formula	method	valence-band edge of the film above that of the substrate [eV]
I4_1/a CaMoO4(101)/P6_3/mmc Na3P(0001), fit 3	ML-r²SCAN+rVV10 with HSE06 band edges	-3.90